Predictions of a model fitted to DFT (not simulated directly).

With ML-r2SCAN with HSE06 band edges, we obtain for Sb on Sn's site in TiSnO4 (I41md) (remark: further charges may be stable) a (+/0) level relative to the valence band maximum of 3.11 eV.
With ML-hybrid DFT (HSE06), we obtain for O vacancy in Ba2Hf7O16 (R-3) (remark: further charges may be stable) a (+/0) level relative to the valence band maximum of 4.06 eV.
Calculations on an aluminum interstitial (Al_i) in Al3In4B3As10 (P1) with ML-r2SCAN+rVV10 with HSE06 band edges (remark: further charges may be stable) yield a (+/0) level relative to the valence band maximum of 1.36 eV.
With ML-r2SCAN+rVV10 with HSE06 band edges, we obtain for a fluorine substitutional on tellurium (F_Te) in NaPrTe2 (Fd-3m) (remark: further charges may be stable; 4f levels left out) a (+/0) level relative to the valence band maximum of 1.59 eV.
Calculations on a niobium substitutional on silicon (Nb_Si) in distrontium silicide (Pnma) with ML-r2SCAN with HSE06 band edges (remark: further charges may be stable) yield a (+/0) level relative to the valence band maximum of 0.45 eV.
With ML-DD-RSH-CAM, we obtain for a nitrogen substitutional on oxygen (N_O) in CaSi(BO3)2 (R-3) (remark: further charges may be stable) a (+/0) level relative to the valence band maximum of 2.89 eV.
Calculations on W vacancy in MnWO4 (Cm) with ML-r2SCAN with HSE06 band edges (remark: further charges may be stable) yield a (+/0) level relative to the valence band maximum of 0.49 eV.
With ML-r2SCAN+rVV10 with HSE06 band edges, we obtain for the selenium vacancy (V_Se) in K2SnSe3 (P-1) (remark: further charges may be stable) a (+/0) level relative to the valence band maximum of 0.67 eV.
With ML-DD-RSH-CAM, we obtain for Sn on In's site in AgInTeSe (Cc) (remark: further charges may be stable) a (+/0) level relative to the valence band maximum of 1.15 eV.
Calculations on antisite strontium on the calcium sublattice (Sr_Ca) in Sr7CaPt2O12 (R32) with ML-hybrid DFT (HSE06) (remark: further charges may be stable) yield a (+/0) level relative to the valence band maximum of 0.27 eV.
With ML-r2SCAN with HSE06 band edges, we obtain for the sulfur vacancy (V_S) in CaBeS2 (I-42d) (remark: further charges may be stable) a (+/0) level relative to the valence band maximum of 2.64 eV.
Calculations on Nb on Ti's site in SrTiN2 (P4/nmm) with ML-r2SCAN with HSE06 band edges (remark: further charges may be stable) yield a (+/0) level relative to the valence band maximum of 2.01 eV.
Calculations on interstitial Li in AgCd2InSe4 (I-42m) with ML-hybrid DFT (HSE06) (remark: further charges may be stable) yield a (+/0) level relative to the valence band maximum of 1.20 eV.
With ML-hybrid DFT (HSE06), we obtain for a chlorine substitutional on sulfur (Cl_S) in As2S3(SeS4)2 (C2/c) (remark: further charges may be stable) a (+/0) level relative to the valence band maximum of 0.88 eV.
With ML-r2SCAN with HSE06 band edges, we obtain for a lithium substitutional on magnesium (Li_Mg) in MgSr7O8 (P3m1) (remark: further charges may be stable) a (+/0) level relative to the valence band maximum of 0.60 eV.
With ML-r2SCAN with HSE06 band edges, we obtain for a bromine substitutional on selenium (Br_Se) in Th2Se5 (Pbcn) (remark: further charges may be stable) a (+/0) level relative to the valence band maximum of 1.36 eV.
Calculations on a bismuth substitutional on ruthenium (Bi_Ru) in low-temperature Ru2Ge3 with ML-r2SCAN with HSE06 band edges (remark: further charges may be stable) yield a (+/0) level relative to the valence band maximum of 0.50 eV.
With ML-r2SCAN with HSE06 band edges, we obtain for a hydrogen interstitial defect (H_i) in gallium(III) telluride (Pna21) (remark: further charges may be stable) a (+/0) level relative to the valence band maximum of 0.74 eV.
With ML-r2SCAN with HSE06 band edges, we obtain for an antimony substitutional on germanium (Sb_Ge) in SiGe (P63mc) (remark: further charges may be stable) a (+/0) level relative to the valence band maximum of 0.92 eV.
Calculations on a manganese substitutional on aluminum (Mn_Al) in AlGaO3 (P2) with ML-hybrid DFT (HSE06) (remark: further charges may be stable) yield a (+/0) level relative to the valence band maximum of 2.06 eV.
With ML-hybrid DFT (HSE06), we obtain for a sulfur substitutional on nitrogen (S_N) in zirconium nitride bromide (R-3m) (remark: further charges may be stable) a (+/0) level relative to the valence band maximum of 2.34 eV.
With ML-DD-RSH-CAM, we obtain for Cr on Ga's site in InGaP2 (P-4m2) (remark: further charges may be stable) a (+/0) level relative to the valence band maximum of 0.09 eV.
Calculations on an aluminum substitutional on beryllium (Al_Be) in Be2SnSiAs4 (I-4) with ML-r2SCAN with HSE06 band edges (remark: further charges may be stable) yield a (+/0) level relative to the valence band maximum of 1.31 eV.
Calculations on antisite scandium on the aluminum sublattice (Sc_Al) in Zn3ScAlTe6 (R3) with ML-r2SCAN with HSE06 band edges (remark: further charges may be stable) yield a (+/0) level relative to the valence band maximum of 0.01 eV.